Estimates, from a fitted model

For each compound: ML-estimated bandgap [electron volts]; ML-estimated Debye temperature [kelvin]
Ag4FeRb4Se9Ti2: 1.3 170
SrZn0.05Hg0.95S2: 2.1 200
Br9La2Rb3: 5.1 140
Ce2F6Gd2O7Sr3: 3.3 360
monoclinic Cs3SbTa2Te11 (Cc): 0.75 120
SrV3.92P0.08O10: 1.3 430
CoGeNd2O9Sn3: 2.2 310
Cs0.75Rb0.25SbTe2: 0.57 130
Ibam TiSe1.6S0.4: 0.16 240
TlAsS3: 2.0 170
InGa7P8: 2.2 420
Ca3In4S9: 2.8 260
Bi1.59Al0.41Se3: 0.66 170
CsCu2S6Te: 1.8 210
NaSi3P3: 2.2 370
tetragonal BaH2O4 (I41/a): 4.5 290